Note: every value here is a machine-learned estimate of the named method's result; none was calculated or measured. Some random noise has been added.

The surrogate r2SCAN data give the relaxed work of separation (impurity left on the energetically preferred surface) for an overlayer of W(110) on NaF(001) (rock salt structure) with O at a dose of 8.4e14 cm^-2 at the buried interface (remark: not checked against measurements) as 0.4 J/m2.
With exchange and correlation described by surrogate r2SCAN, the interfacial dopant segregation energy for Lu on Si(110) with substitutional Mg on the Si site at the interface (remark: an idealized interface) is about -2.3 eV.
When the Re_In substitutional defect in the first coordination shell of a single Sn atom replacing In in In0.5Ga0.5As, with In and Ga in alternate (001) planes (the real alloy is mostly random) (remark: all defects neutral) is treated with surrogate HSE06, the binding energy is 0.02 eV.
In the case of Co(0001) on Pt-ended PtCoO2(0001) (delafossite structure) with 8.3 atoms of B per square nanometre where the two meet (remark: not checked against measurements), the interfacial work of separation (both surfaces relaxed, impurity retained by the one that binds it more strongly) from surrogate r2SCAN is 5.09 J/m2.
The predicted work of separation (relaxed separated slabs minus the joined interface, per unit area, with the impurity on its preferred side) for a film of TiN(001) on TaN(11-20) (ε-TaN structure) with 1.0e15 N atoms per square centimetre at the interface (remark: not checked against measurements), using surrogate r2SCAN, is 0.1 J/m2.
Here the binding energy of the added interstitial for the complex formed when an extra N atom between lattice sites joins the B3V cluster in Ge (remark: all defects neutral) is given by surrogate HSE06 as 4.2 eV.
The value we adopt for the surrogate HSE06 pair binding energy (neutral charge states, negative if unbound) of the Cu_i defect as a nearest neighbour of an extra Sc atom between lattice sites in rock-salt MgO is 2.3 eV.
